Compound & Symmetry & Theory & Birefringence magnitude \\
\hline
Sr₄Sb₂O₉ & P2₁/c & ML-HSE06 hybrid DFT & 0.02 \\